YGa6 contact on CdZnTe2(110)
functional: ML-r2SCAN meta-GGA
specific interface energy γi: 0.03 J m⁻²

amorphous La47Hf36Ni17 oxide
functional: ML-r2SCAN+rVV10
remark: a learned potential made the glass
Young's modulus E: 100 GPa

FeGeAsO6 (C2/c)
functional: ML-r2SCAN+U
effective mass of electrons: 10.4 mₑ

monoclinic K6NdMn3Sn3Sb3Te18 (P21/c, #14), evaluated at temperature T = 300 K
functional: ML-r2SCAN+rVV10
lattice thermal conductivity without isotope scattering: 0.46 W/mK

triclinic BaSb4Pb14F42 (P-1, #2)
functional: ML-r2SCAN+rVV10
remark: without LO-TO splitting
highest optical phonon frequency at Γ: 512 cm⁻¹

Cd(0001)/1L InSe
functional: ML-r2SCAN+rVV10 with HSE06 band edges
remark: this method failed a lab check
ΦBn: 0.05 eV

Zn3ZrC2N6 (Cc)
functional: ML-r2SCANh
remark: without LO-TO splitting
highest optical phonon frequency at Γ: 2020 cm⁻¹

monoclinic RbK2VO4 (C2/m, #12)
functional: ML-r2SCAN meta-GGA
mh*: 9.4 mₑ

orthorhombic Rb4P21I (Cmcm, #63)
functional: ML-r2SCAN+rVV10
effective mass of electrons: 1.07 mₑ

interface of GaSb with Al0.5Ga0.5As0.25Sb0.75 grown on InP(001)
functional: ML-HSE06+SOC
remark: this method failed a lab check
Ec(Al0.5Ga0.5As0.25Sb0.75) - Ec(GaSb): 0.09 eV

Pm-3m TmTl(100) contact on P-1 HfZrO4(101) [baddeleyite (-101)]
functional: ML-r2SCAN+rVV10 with HSE06 band edges
remark: this method failed a lab check; 4f levels left out
ΦBn: 0.56 eV

monoclinic Ge3SeS2 (C2/m, #12)
functional: ML-G0W0 with spin-orbit coupling
predicted E_gap: 0.52 eV

tetragonal Cu2Ni2O5 (P42nm, #102)
functional: ML-r2SCAN+U
remark: without LO-TO splitting
highest optical phonon frequency at Γ: 650 cm⁻¹

VPt contact on ZnS(110)
functional: ML-r2SCAN with HSE06 band edges
remark: this method failed a lab check
ΦBn: 1.36 eV

rhombohedral Sc2V12BAu3N9 (R-3m, #166), Au diffusion via vacancies, path: the easiest
functional: ML-r2SCAN on a learned potential's paths
E_mig: 0.90 eV

monoclinic CaBiSiO4Cl (Cm, #8)
functional: ML-r2SCAN+rVV10, without spin-orbit coupling, averaged at 300 K, over all directions
average effective mass of holes: 2.43 mₑ

P63/mmc InGaO3(0001)/R-3 CaPtF6(01-12) heterostructure
functional: ML-r2SCAN+rVV10 with HSE06 band edges
Ev(InGaO3) - Ev(CaPtF6): 0.86 eV

In0.125Ga0.875As0.6875P0.3125/AlAs on InP(001)
functional: ML-HSE06+SOC
remark: this method failed a lab check
Ec(AlAs) - Ec(In0.125Ga0.875As0.6875P0.3125): 0.32 eV

monolayer HfS2 on Rh(100)
functional: ML-r2SCAN+rVV10 with HSE06 band edges
remark: this method failed a lab check
ΦBn: 0.60 eV

In0.9375Al0.0625As0.5P0.5/In0.4375Al0.375Ga0.1875As on InP(001)
functional: ML-HSE06+SOC
remark: this method failed a lab check
Ev(In0.9375Al0.0625As0.5P0.5) - Ev(In0.4375Al0.375Ga0.1875As): 0.00 eV

a-Nb2O5–MgO–Al2O3 (33.6 mol% Nb2O5, 60.1 mol% MgO, 6.3 mol% Al2O3)
functional: ML-r2SCAN+rVV10
remark: a learned potential made the glass
per-atom formation energy: -2.94 eV/atom

monoclinic CuAlZrS3 (P21/m, #11)
functional: ML-r2SCAN meta-GGA
B0: 66 GPa

a-As50Se12S38 (at.%)
functional: ML-r2SCAN+D3
remark: a learned potential made the glass
ΔE_form: -0.02 eV/atom

monoclinic Sr2BiTaO6 (P21/c, #14)
functional: ML-r2SCANh
optical permittivity ε_opt: 4.69